Estimates for ideal, clean interfaces

[estimated r²SCAN+rVV10] cubic gallium phosphide (110)/orthorhombic antimony selenide (101) stack: work of separation = 0.57 J/m^2
[estimated r²SCAN+rVV10] cubic platinum (110)/cubic germanium (111) stack (remark: this method failed a lab check: work of separation): work of separation = 3.27 J/m^2